This document contains no calculations or measurements, only machine-learned estimates of what each named method would give. Some random noise has been added.

In the case of zinc-blende ZnTe with an interstitial vanadium atom sitting right next to the Ta_i defect (remark: all defects neutral), the pair binding energy from ML-predicted HSE06 is 1.5 eV.
Applied to a pair of adjacent defects in zinc-blende CdTe comprising an interstitial Sc atom and Ge on the Cd sublattice, ML-predicted HSE06 gives the pair binding energy (energy of the isolated neutral defects minus that of the neutral pair) as 1.00 eV.
In the case of the nearest-neighbour pair of substitutional H on the O site and an empty Cu lattice site in cuprite Cu2O, the binding energy (energy released when two neutral defects form a neutral pair) from ML-predicted HSE06 is about 0.81 eV.
Note on the nearest-neighbour configuration of the Al-on-La substitution and an extra N atom between lattice sites in La2O3 (P-3m1): binding energy (energy released when two neutral defects form a neutral pair) with ML-predicted HSE06 is 0.8 eV.
In ML-predicted HSE06, the defect-defect binding energy associated with Ti occupying one Ga site and Na at an interstitial site in adjacent positions in the Ga2O3 lattice (remark: all defects neutral) is about 0.3 eV.
